Machine-learning estimates, not calculations

Task: estimate the ML-r²SCAN+rVV10 result for I4/mmm Ba2PbO4(001) on P-4m2 AlInAs2(001) [zincblende (100)].
Answer: work of separation 1.1 J/m²